Estimated by a model fitted to DFT

ML-estimated r²SCAN+rVV10 gives a film of Zr5Si3(10-10) on ZrRu(100) a work of separation of 4.9 J m⁻².

ML-estimated r²SCAN+rVV10 gives P63/mmc AgCoO2(10-10) on R-3m CuGaO2(01-12) a work of separation of 1.4 J m⁻².

ML-estimated r²SCAN+rVV10 predicts that a film of PrScO3(100) on cubic HfO2(110) has a work of separation of 2 J m⁻².

ML-estimated r²SCAN+rVV10 gives a film of Cu3Au(100) on tetragonal HfO2(001) (remark: this method failed a lab check: work of separation) a work of separation of 1.2 J m⁻².

ML-estimated r²SCAN+rVV10 gives a film of NbRu(101) on δ-NbN(100) a work of separation of 3.8 J m⁻².

ML-estimated r²SCAN+rVV10 gives C2/m Ni3Sn4(001) on Fm-3m Cu(100) a work of separation of 2.4 J m⁻².

ML-estimated r²SCAN+rVV10 predicts that a film of Pd3P2S8(0001) on ferroelectric orthorhombic ZrO2(100) has a work of separation of 0.2 J m⁻².

ML-estimated r²SCAN+rVV10 gives a film of cubic SrZrO3(110) on BaPbO3(100) a work of separation of 2.9 J m⁻².

ML-estimated r²SCAN+rVV10 predicts that a film of Lu2Si2O7(010) on tetragonal GeO2(100) has a work of separation of 0.6 J m⁻².

ML-estimated r²SCAN+rVV10 predicts that a film of V3S(100) on LaTe(100) has a work of separation of 2 J m⁻².

ML-estimated r²SCAN+rVV10 gives Li(110) on TaN-ended Ta2N(10−11) (ε-Fe2N structure) (remark: this method has passed no lab check, and failed one on pairs that react) a work of separation of 2.1 J m⁻².

ML-estimated r²SCAN+rVV10 gives a film of NbGe2(0001) on WS2(0001) (remark: this method failed a lab check: work of separation) a work of separation of 0.7 J m⁻².

ML-estimated r²SCAN+rVV10 predicts that a film of Nb3Se4(10-10) on cubic CuI(110) (remark: this method failed a lab check: work of separation) has a work of separation of 0.7 J m⁻².

ML-estimated r²SCAN+rVV10 predicts that P-3m1 Tm2O2S(0001) on I41/a CaWO4(112) has a work of separation of 1.1 J m⁻².

ML-estimated r²SCAN+rVV10 predicts that a film of Mo3Ge(100) on Ta2Te3(20-1) has a work of separation of 1.6 J m⁻².

ML-estimated r²SCAN+rVV10 predicts that a film of Ag(111) on NdB6(111) has a work of separation of 1.5 J m⁻².

ML-estimated r²SCAN+rVV10 predicts that a film of Nb3Te4(10-10) on ScGe(111) has a work of separation of 1.3 J m⁻².

ML-estimated r²SCAN+rVV10 predicts that Pm-3m MgAg(100) on Imma Ca3GeO(121) (remark: this method failed a lab check: work of separation) has a work of separation of 1.4 J m⁻².

ML-estimated r²SCAN+rVV10 predicts that a film of Li(111) on SnWO4(010) (remark: this method failed a lab check: work of separation) has a work of separation of 2.2 J m⁻².

ML-estimated r²SCAN+rVV10 predicts that a film of Al(100) on Ca4As2O(101) (remark: this method failed a lab check: work of separation) has a work of separation of 1 J m⁻².

ML-estimated r²SCAN+rVV10 gives the Ca(001)/Al2SiO5(001) interface (remark: this method failed a lab check: a work of adhesion's change between two substrates) a work of separation of 1.8 J m⁻².

ML-estimated r²SCAN+rVV10 predicts that Li(110) on CaSnO3(001) (orthorhombic perovskite structure) (remark: this method failed a lab check: a work of adhesion's change between two substrates) has a work of separation of 3.1 J m⁻².

ML-estimated r²SCAN+rVV10 gives a film of Ag5SbS4(110) on hexagonal BN(0001) a work of separation of 0.3 J m⁻².

ML-estimated r²SCAN+rVV10 predicts that a film of Ni3P(101) on CuAl2(110) has a work of separation of 3.4 J m⁻².